Estimates for ideal, clean interfaces

[ML-estimated r2SCAN+rVV10] Fddd RuAl2(111) on Pn-3m SiC2N4(111): work of separation = 1.3 J/m²
[ML-estimated r2SCAN+rVV10] tetragonal Hf₂Si(211)/tetragonal Zr₃Te(110): work of separation = 3.7 J/m²